Surrogate-model predictions

wurtzite GaN, one Si atom in place of a host N atom and one Mn atom in place of a host Ga atom side by side
functional: ML-predicted HSE06
association energy for Mn_Ga(+2) + Si_N(+3) → Mn_Ga–Si_N(+5): 1.11 eV

monoclinic HfO2, Cr_i defect and Si on the O sublattice on neighbouring sites
functional: ML-predicted HSE06
Fermi-level-dependent binding energy at mid-gap: 1.77 eV

4H-SiC, Bi on the Si sublattice next to one F atom in place of a host C atom
functional: ML-predicted HSE06
binding energy (positive if they attract) (Fermi level at the conduction band's bottom): 2.39 eV